- Cd0.3125Mg0.6875S0.625Te0.375/InAs, (001) orientation, at the in-plane lattice constant of GaAs: ML-HSE06+SOC (remark: this method failed a lab check) valence band discontinuity ΔE_v (positive if higher in Cd0.3125Mg0.6875S0.625Te0.375) -0.8 eV
- Ba0.5Sr0.5TiO3/NaSbO3 on SrTiO3(001): an ML model of a dielectric-dependent hybrid+SOC (remark: this method failed a lab check) valence band discontinuity ΔE_v (positive if higher in Ba0.5Sr0.5TiO3) 1.1 eV
- AlSi4As in No. 156, (10-11) surface plane: ML-r2SCAN+rVV10 E_vac − E_VBM 5.0 eV
- Mo2VNbB4 in No. 38, interchange of one Mo atom and one V atom, charge: 0: ML-r2SCAN E_f (close antisite pair) 0.0 eV
- VTiLa2NaKO8 in No. 99: ML-r2SCAN shear modulus G 51 GPa
- Zn4Li6Sr20S14O21 in No. 2, neutral vacant oxygen site, O-rich chemical potentials: ML-r2SCAN defect formation energy 2.3 eV
- Ag7Y2O2Br7Cl2 in No. 129, neutral vacant oxygen site, O-rich chemical potentials: ML-r2SCAN defect formation energy 3.9 eV
- Mg39PbO40 in No. 2: ML-r2SCAN effective mass (holes) 5 m0
- Sc2RbKGe2Br12 in No. 149: ML-r2SCAN+rVV10 predicted bandgap 3.0 eV
- VLi3Te4 in No. 215, at a temperature of 300 K: ML-r2SCAN+rVV10 isotopically pure κ_ph 1.0 W/(m·K)
- amorphous Bi46Fe37Nb17 oxide: ML-r2SCAN with HSE06's shift (remark: a learned potential made the glass; this method failed a lab check) predicted Tauc-plot optical bandgap 3.6 eV
- Pt3Sn(111) on N-ended Ta2N(0001) (ε-Fe2N structure): ML-r2SCAN+rVV10 (remark: this method failed a lab check) work of separation 1.7 J m⁻²
- Al2Sr3P4 in No. 15, at a temperature of 300 K: ML-r2SCAN+rVV10 isotopically pure κ_ph 2.8 W/(m·K)
- PbHfO3/SrSnO3 on BaSnO3(001): an ML model of a dielectric-dependent hybrid+SOC (remark: this method failed a lab check) conduction band discontinuity ΔE_c (positive if higher in SrSnO3) -0.8 eV
- Ir(111)/BaF2(111) interface: ML-r2SCAN+rVV10 with HSE06 band edges n-type barrier height 4.2 eV
- AcBi7Au4O18 in P1: ML-r2SCAN formation energy -1.1 eV per atom
- amorphous Zr45N47H8 at 2.411 g/cm³: ML-r2SCAN (remark: a learned potential made the glass) dielectric constant κ (static) 20
- NiTbO2 in No. 129: ML-r2SCAN bulk modulus B 159 GPa
- F-43m CuI(100)/Fm-3m Cs2SnCl6(111) stack: ML-r2SCAN+rVV10 with HSE06 band edges valence band discontinuity ΔE_v (positive if higher in CuI) 3.1 eV
- CaCo6VO8 in P4/mmm: ML-r2SCAN+U electron effective mass m* 3 m0
- Be13Al2Si13P28 in P1, neutral P vacancy, P-rich: ML-r2SCAN defect formation energy 3.3 eV
- Ti3Ga4 in Immm, Ga and Ti on each other's sites, charge: 0: ML-r2SCAN E_f (close antisite pair) 2.0 eV
- C12H17BrO2 in No. 2: ML-r2SCAN+rVV10 effective mass (holes) 10 m0
- amorphous Fe74Si11Al10Sn5 oxide: ML-r2SCAN+rVV10 (remark: a learned potential made the glass) Young's modulus E 100 GPa